Approximate values from a learned model for known or invented materials

Mg2In3Sb3Te2 (Ibam, #72), N-for-Te substitution (N_{Te}); ML-r2SCAN+rVV10 with HSE06 band edges (remark: further charges may be stable); (0/-1) defect level above the top of the valence band: 0.02 eV
Ag2MnTeO6 (P6322, #182), Ag-on-Te antisite defect (Ag_{Te}); ML-HSE06 (remark: further charges may be stable); (0/-1) defect level above the top of the valence band: 0.67 eV
BN (P63/mmc, #194), Si-for-B substitution (Si_{B}); ML-HSE06 (remark: further charges may be stable); (0/-1) defect level above the top of the valence band: 3.60 eV
SeO2 (P41212), P on Se's site; ML-DD-RSH-CAM (remark: further charges may be stable); (0/-1) defect level above the top of the valence band: 2.28 eV